Machine-learning estimates, not calculations

## Hf0.5Zr0.5O2 in hafnia's polar orthorhombic form, with Hf and Zr in alternate (001) planes, Y on Zr's site next to Zn on Zr's site
surrogate HSE06 results
remark: shallow levels aren't counted
0/-1 ionization level above the VBM: 0.86 eV

## InGaZnO4 [P2/m], Mn on Zn's site next to Si on Ga's site, an ordered alloy
estimated HSE06 results
remark: shallow levels aren't counted
thermodynamic charge transition level (+2/+1) from the valence band: 0.87 eV

## 4H-SiC, In occupying one C site with Na at an interstitial site as its nearest neighbour
ML-estimated HSE06 results
binding energy of the complex formed via In_C(-1) + Na_i(+1) → In_C–Na_i(0): 0.9 eV

## bixbyite In2O3, single Si atom replacing In immediately neighbouring substitutional C on the In site
ML-HSE06 results
remark: shallow levels aren't counted
energy of the +3/+2 transition above the valence band top: 0.43 eV

## monoclinic HfO2, Mg on Hf's site next to Te on O's site
ML-predicted HSE06 results
binding energy of the +4 complex: 4.47 eV

## tetragonal rutile SnO2, C_O-Cu_Sn complex
ML-HSE06 results
remark: shallow levels aren't counted
energy of the +1/-1 transition above the valence band top: 2.39 eV

## α-Al2O3 [R-3c], B on the Al sublattice as a nearest neighbour of Y on the Al sublattice
ML-predicted HSE06 results
remark: shallow levels aren't counted
transition level for +2/+1 relative to the VBM: 0.29 eV

## diamond-cubic Ge [Fd-3m], Zn on the Ge sublattice as a nearest neighbour of the K_i defect
estimated HSE06 results
binding energy of the -1 complex: 0.71 eV

## m-ZrO2, single Cu interstitial in the first coordination shell of one P atom in place of a host O atom
ML-HSE06 results
remark: shallow levels aren't counted
depth of the +8/+7 level below the CBM: 4.07 eV

## 2H-MoS2, Sr_Mo substitutional defect adjacent to In occupying one Mo site
ML-estimated HSE06 results
stabilization energy of the pair in In_Mo(-2) + Sr_Mo(-1) → In_Mo–Sr_Mo(-3): -0.24 eV

## wurtzite GaN, In-on-Ga substitution with a vacant N site as its nearest neighbour
ML-HSE06 results
charge-conserving binding energy for In_Ga(0) + v_N(+1) → In_Ga–v_N(+1): 0.57 eV

## tetragonal SrTiO3, Ge_Ti-Si_Sr pair
surrogate HSE06 results
binding energy for E_F pinned at the host's own trapped hole's level: 0.04 eV